Machine-learning estimates, not calculations

Q: What does estimated r2SCAN+rVV10 give for Gd₂Sn₂O₇ (110) covered by Na₃OCl (110)?
A: The work per unit area to separate the interface into two free surfaces is 1.2 J m-2.

Task: estimate the estimated r2SCAN+rVV10 result for Tm (0001) covered by ZrPtGe (001).
Answer: work per unit area to separate the interface into two free surfaces 3.7 J m-2

Task: estimate the estimated r2SCAN+rVV10 result for CuCrO₂ (1-102) covered by Sn (110) (remark: this method failed a lab check: work of separation).
Answer: work per unit area to separate the interface into two free surfaces 0.9 J m-2

Q: What does estimated r2SCAN+rVV10 give for CuRhO₂ (01-12) covered by Cd (0001) (remark: this method failed a lab check: work of separation)?
A: The work per unit area to separate the interface into two free surfaces is 1.4 J m-2.